Compound & Symmetry & System & Theory & Result \\
\hline
CaZnOSe & R3m & - & ML-r²SCAN & low-frequency dielectric constant 10.0 \\
Bi2 Br1 O9 Sb2 Y1 & #12 & at 300 K & ML-r²SCAN & isotopically pure lattice thermal conductivity 2.67 W/(m K) \\
N1 O5 Os1 S3 Sr3 Ta2 & #6 & - & ML-r²SCAN & B0 116 GPa \\
K3 Li1 Si4 & #166 & - & ML-HSE & predicted bandgap energy 1.76 eV \\
(510) Ba3 P4 Sn2 surface & #15 & from the bulk band edges & ML-r2SCAN+rVV10 & ionization potential (IP) 3.70 eV \\
Au1 Mg3 Pt2 Y3 & #189 & - & ML-r²SCAN & B0 85 GPa \\
Ga4 O11 Sb2 & #14 & - & ML-r²SCAN & predicted bandgap energy 2.21 eV \\
Ge5 Pt2 Se20 Si3 & #69 & - & ML-r2SCAN and r2SCAN+rVV10 & low-frequency dielectric constant 9.8 \\